# Estimates from a network trained on simulations for real and hypothetical materials (not first-principles results)

Calculations on Sr2CaV2O8 [R-3m] with ML-HSE06 yield a double refraction of 0.018.